Estimates from a network trained on simulations for possibly hypothetical materials.

With ML-r2SCAN+rVV10, we obtain for the (112) surface of Ru4ZnGa2Sn [P4/mmm] a WF of 4.7 eV.